Surrogate-model predictions

| Compound | Method | Remark | Result |
|---|---|---|---|
| R-3c Ni3C(10-14) on Fm-3m Au(110) | estimated r2SCAN+rVV10 | - | work of separation per unit area 3.29 J m-2 |
| I4/mcm Mo2B(101) covered by Pm-3m HoMg(100) | estimated r2SCAN+rVV10 | - | work of separation per unit area 3.57 J m-2 |
| Fm-3m Pt(111) covered by Cmcm ScSi(111) | estimated r2SCAN+rVV10 | - | work of separation per unit area 4.43 J m-2 |
| Fm-3m PaN(100) covered by I4/m Ta4N5(001) | estimated r2SCAN+rVV10 | - | work of separation per unit area 3.11 J m-2 |
| Fm-3m Ni(111) on R-3m PdCoO2(01-12) | estimated r2SCAN+rVV10 | - | work of separation per unit area 2.65 J m-2 |
| Pm-3m YB6(111) covered by Pm-3m CoAl(111) | estimated r2SCAN+rVV10 | - | work of separation per unit area 3.3 J m-2 |
| Fm-3m RbBr(100) covered by C2/m HgCdO2(11-1) | estimated r2SCAN+rVV10 | - | work of separation per unit area 0.44 J m-2 |
| R-3m CuAlO2(01-12) covered by Pnma PtGe(001) | estimated r2SCAN+rVV10 | this method failed a lab check: work of separation | work of separation per unit area 0.87 J m-2 |
| HfC(110) with an AgMg(110) overlayer | estimated r2SCAN+rVV10 | this method has passed no lab check, and failed one on pairs that react | interface separation energy 2.77 J m-2 |
| P63/mmc Be(0001) on Fm-3m NbN(100) | estimated r2SCAN+rVV10 | - | work of separation per unit area 2.2 J m-2 |
| P6/mmm YB2(11-20) on I-42d AgGaS2(103) | estimated r2SCAN+rVV10 | this method failed a lab check: work of separation | work of separation per unit area 2.45 J m-2 |
| Fm-3m Ir(110) covered by I41md NbAs(101) | estimated r2SCAN+rVV10 | - | work of separation per unit area 4.27 J m-2 |
| Pmmn CrSBr(001) covered by Fm-3m TaN(100) | estimated r2SCAN+rVV10 | this method failed a lab check: work of separation | work of separation per unit area 0.54 J m-2 |
| P42/nmc HfO2(101) covered by P-3m1 ZrTe2(0001) | estimated r2SCAN+rVV10 | this method failed a lab check: work of separation | work of separation per unit area 0.3 J m-2 |
| P4/mmm TiAl(001) covered by P63/mmc Pt2Si3(10-10) | estimated r2SCAN+rVV10 | - | work of separation per unit area 4.02 J m-2 |
| Sr-ended SrVO3(001) with a Fe(110) overlayer | estimated r2SCAN+rVV10 | this method has passed no lab check, and failed one on pairs that react | interface separation energy 1.21 J m-2 |
| Pnma Ni2Si(001) on I4/m Ti5Te4(110) | estimated r2SCAN+rVV10 | - | work of separation per unit area 1.67 J m-2 |
| Pmmn Ag3Sn(100) on Cmcm CaTi2O4(010) | estimated r2SCAN+rVV10 | - | work of separation per unit area 1.63 J m-2 |
| graphite-type C(0001) with a TiAl(101) overlayer | estimated r2SCAN+rVV10 | this method failed its lab check | interface separation energy 0.51 J m-2 |
| P6/mmm ThNi2(0001) covered by I4/mcm CuAl2(110) | estimated r2SCAN+rVV10 | - | work of separation per unit area 3.97 J m-2 |
| Cmcm CrB(010) on I-42d MgGeAs2(100) | estimated r2SCAN+rVV10 | this method failed a lab check: work of separation | work of separation per unit area 3.21 J m-2 |
| R-3m HgIn(10-14) on P-3m1 MgCl2(0001) | estimated r2SCAN+rVV10 | this method failed a lab check: work of separation | work of separation per unit area 0.22 J m-2 |
| I4/mmm TaNi2(001) covered by Pbam Ti9Se2(010) | estimated r2SCAN+rVV10 | - | work of separation per unit area 3.41 J m-2 |
| Pna21 BiInO3(100) covered by Pnma SrSnO3(001) | estimated r2SCAN+rVV10 | - | work of separation per unit area 2.57 J m-2 |
| BaO(001) with a Cu(111) overlayer | estimated r2SCAN+rVV10 | this method failed a lab check: a work of adhesion's change between two substrates | interface separation energy 0.85 J m-2 |
| Amm2 KNbO3(100) on P-4m2 Ga2AsP(100) [zincblende (110)] | estimated r2SCAN+rVV10 | - | work of separation per unit area 0.42 J m-2 |
| Pnma SrNbO3(010) on Pca21 Bi2MoO6(100) | estimated r2SCAN+rVV10 | this method failed a lab check: work of separation | work of separation per unit area 1.73 J m-2 |
| Pm-3m MgAg(110) covered by P63/mmc Ru(10-11) | estimated r2SCAN+rVV10 | - | work of separation per unit area 3.22 J m-2 |
| P4/mbm YB4(001) covered by Fm-3m TaN(100) | estimated r2SCAN+rVV10 | - | work of separation per unit area 2.98 J m-2 |
| P63/mmc AuSn(10-11) covered by Pnma PtSi(011) | estimated r2SCAN+rVV10 | - | work of separation per unit area 1.75 J m-2 |
| Ti-ended Ti2AlC(0001) with a Mo(110) overlayer | estimated r2SCAN+rVV10 | this method has passed no lab check, and failed one on pairs that react | interface separation energy 5.36 J m-2 |
| I-42d AgAlSe2(101) on F-43m TmNiSb(100) | estimated r2SCAN+rVV10 | - | work of separation per unit area 1.41 J m-2 |